Estimates for ideal, clean interfaces

ML-estimated r²SCAN+rVV10 gives Fm-3m Li2S(111) on P63/mmc BN(0001) a work of separation of 0.25 J/m².